HfSnS3 (Pnma, No. 62), point defect Sn_S, optimal growth conditions for forming the defect
functional: ML-r2SCAN+rVV10 with HSE06 band edges
remark: further charges may be stable
defect formation energy E^f for a mid-gap Fermi level: 2.48 eV

SnGeSi4 (R-3m, No. 166), point defect Ti_Ge
functional: an ML model of the study of a defect (r2SCAN, against HSE06's band edges)
remark: further charges may be stable
formation energy of the defect with the Fermi level at mid-gap, under growth conditions that favour it: 1.99 eV

Cu2ZnSiTe4 (I-42m, No. 121), point defect In_Zn, optimal growth conditions for forming the defect
functional: ML-r2SCAN+rVV10 with HSE06 band edges
remark: further charges may be stable
defect formation energy E^f for a mid-gap Fermi level: 0.71 eV

bismuth orthotantalate (Pnna, No. 52), point defect H_i
functional: an ML model of the study of a defect (r2SCAN, against HSE06's band edges)
remark: further charges may be stable
formation energy of the defect with the Fermi level at mid-gap, under growth conditions that favour it: 0.17 eV